Estimated by a model fitted to DFT

ML-estimated HSE06 gives a Fe_i interstitial beside sulfur at an oxygen site in monoclinic HfO2 an energy lowering upon pairing, S_O(0) + Fe_i(-1) → S_O–Fe_i(-1) of 0.61 eV. estimated HSE06 predicts that Ga on Si's site next to Sn on C's site in 4H-SiC has a fixed-charge binding energy for Ga_Si(-1) + Sn_C(0) → Ga_Si–Sn_C(-1) of -0.17 eV.